Estimates from a network trained on simulations for materials that may not exist

When Cs3Mo2O8 (space group P1, triclinic) is calculated with ML-r2SCAN+U, the pressure coefficient of the band gap dE_g/dP is -5 meV/GPa.
We ran ML-r2SCAN+U on CaMnSnO4 (space group Imma, orthorhombic) and found that its pressure coefficient of the band gap dE_g/dP is 1 meV/GPa.
When LiFeS2 (space group C2/m, monoclinic) is calculated with ML-r2SCAN+rVV10, the pressure coefficient of the band gap dE_g/dP is -56 meV/GPa.
We ran ML-r2SCAN meta-GGA on Er(OH)Se (space group P213, cubic) (remark: 4f levels left out) and found that its pressure coefficient of the band gap dE_g/dP is 15 meV/GPa.
When AuRe3Se4 (space group P-1) is calculated with ML-r2SCAN+rVV10, the pressure coefficient of the band gap dE_g/dP is -51 meV/GPa.
We ran ML-r2SCAN+U on NiGa5O9 (space group P-3) and found that its pressure coefficient of the band gap dE_g/dP is 4 meV/GPa.
We ran ML-r2SCAN meta-GGA on BaCoAg2Te2Cl2 (space group P2, monoclinic) and found that its pressure coefficient of the band gap dE_g/dP is -41 meV/GPa.
We ran ML-r2SCAN meta-GGA on SrBaNF (space group R3m) and found that its pressure coefficient of the band gap dE_g/dP is 25 meV/GPa.
When Zn2AuScO4 (space group P-3m1, trigonal) is calculated with ML-r2SCAN meta-GGA, the pressure coefficient of the band gap dE_g/dP is 13 meV/GPa.
We ran ML-r2SCAN meta-GGA on KSb5O8 (space group P-1, triclinic) and found that its pressure coefficient of the band gap dE_g/dP is -69 meV/GPa.
We ran ML-r2SCAN meta-GGA on SrNa3(BO3)4 (space group R32, rhombohedral) and found that its pressure coefficient of the band gap dE_g/dP is 1 meV/GPa.
When C14Na8CuN6O2 (space group P-1) is calculated with ML-r2SCAN+rVV10, the pressure coefficient of the band gap dE_g/dP is -1 meV/GPa.
When Li2ZnSiSe4 (space group I-42m, tetragonal) is calculated with ML-r2SCAN meta-GGA, the pressure coefficient of the band gap dE_g/dP is 80 meV/GPa.
We ran ML-r2SCAN+U on Sr3Ca3La3Nb3MoO21 (space group P21, monoclinic) and found that its pressure coefficient of the band gap dE_g/dP is 3 meV/GPa.
When La3Zr6Sb2AsO24 (space group P-1) is calculated with ML-r2SCAN meta-GGA, the pressure coefficient of the band gap dE_g/dP is 25 meV/GPa.
We ran ML-r2SCAN+rVV10 on Sc2SnSe4 (space group C2/m, monoclinic) and found that its pressure coefficient of the band gap dE_g/dP is -80 meV/GPa.